Surrogate-model predictions for real and hypothetical materials

According to ML-r2SCAN shifted to the HSE06 gap, trigonal Cs2 O21 S6 Sn1 (P-3, No. 147) has an Abbe number of 66. According to ML-r2SCAN, CaRh2Nb (P4/mmm) has an interconnect figure of merit ρλ of 12.8 ×10⁻¹⁶ Ω m².